Estimates for ideal, clean interfaces

tetragonal TiAl₃(001) on a cubic YB₁₂(100) substrate by ML-r2SCAN+rVV10 -> work of separation 4.68 J/m^2
Pb(111)/N-terminated Ta₂N(112̄1) by ML-r2SCAN+rVV10 (remark: this method has passed no lab check, and failed one on pairs that react) -> work of separation 0.93 J/m^2
P-3m1 Ta2C(0001) on Pnma SrH2(100) by ML-r2SCAN+rVV10 (remark: this method failed a lab check: work of separation) -> work of separation 1.85 J/m^2
cubic TaIr₃(100) on a rhombohedral CdCN₂(112̄0) substrate by ML-r2SCAN+rVV10 (remark: this method failed a lab check: work of separation) -> work of separation 2.2 J/m^2
trigonal Co₂AlSi₂(011̄1) on an orthorhombic KAuO₂(010) substrate by ML-r2SCAN+rVV10 (remark: this method failed a lab check: work of separation) -> work of separation 0.36 J/m^2
TiSi₂(111) (Fddd) on a hexagonal Be(101̄0) substrate by ML-r2SCAN+rVV10 -> work of separation 2.4 J/m^2
α-Co₂Si(100) on a cubic ZrN(100) substrate by ML-r2SCAN+rVV10 -> work of separation 4.15 J/m^2
CoAl(110) on In2O3(0001) (corundum structure) by ML-r2SCAN+rVV10 (remark: this method failed a lab check: a work of adhesion's change between two substrates) -> work of separation 1.76 J/m^2
Immm Nb3B4(101) on Fm-3m SrTe(100) by ML-r2SCAN+rVV10 (remark: this method failed a lab check: work of separation) -> work of separation 1.23 J/m^2
P-4m2 HgCdTe2(100) [zincblende (110)] on I4/mmm Ca4P2O(001) by ML-r2SCAN+rVV10 -> work of separation 0.71 J/m^2
tetragonal Na₂HgO₂(001) on a monoclinic ZrO₂(111̄) substrate by ML-r2SCAN+rVV10 -> work of separation 0.7 J/m^2
tetragonal CoSn₂(101) on a CuAu-I-type MnPt(101) substrate by ML-r2SCAN+rVV10 -> work of separation 2.37 J/m^2
β-TeO₃(011̄2) on a polar orthorhombic ZrO₂(100) substrate by ML-r2SCAN+rVV10 -> work of separation 2.6 J/m^2
P21/c MoO2(010) on Pm-3m ScRh3(111) by ML-r2SCAN+rVV10 -> work of separation 2.85 J/m^2
Be(0001)/BeO(112̄0) by ML-r2SCAN+rVV10 (remark: this method failed a lab check: a work of adhesion's change between two substrates) -> work of separation 0.57 J/m^2
orthorhombic Nb₂C(011) on a monoclinic MnPS₃(001) substrate by ML-r2SCAN+rVV10 (remark: this method failed a lab check: work of separation) -> work of separation 1.79 J/m^2
monoclinic Zn₂V₂O₇(021) on a tetragonal AgAlS₂(110) substrate by ML-r2SCAN+rVV10 -> work of separation 0.8 J/m^2
R-3m PtTe(0001) on C2/m AlNbO4(110) by ML-r2SCAN+rVV10 (remark: this method failed a lab check: work of separation) -> work of separation 0.36 J/m^2
cubic Ir(111) on a hexagonal K₃Bi(0001) substrate by ML-r2SCAN+rVV10 (remark: this method failed a lab check: work of separation) -> work of separation 1.36 J/m^2
Cu3Au-type NbIr₃(110) on a tetragonal ZnGeAs₂(110) substrate by ML-r2SCAN+rVV10 (remark: this method failed a lab check: work of separation) -> work of separation 3.61 J/m^2
bct In(101) on a hexagonal CdSe(101̄0) substrate by ML-r2SCAN+rVV10 (remark: this method failed a lab check: work of separation) -> work of separation 0.54 J/m^2
cubic CdTe(111)A on a tetragonal CsN₃(110) substrate by ML-r2SCAN+rVV10 -> work of separation 0.1 J/m^2
MAX-phase Zr₂InN(0001) on a monoclinic BiO₂(100) substrate by ML-r2SCAN+rVV10 (remark: this method failed a lab check: work of separation) -> work of separation 7.32 J/m^2
cubic HfW₂(110) on an orthorhombic Zr₂Se(100) substrate by ML-r2SCAN+rVV10 -> work of separation 2.88 J/m^2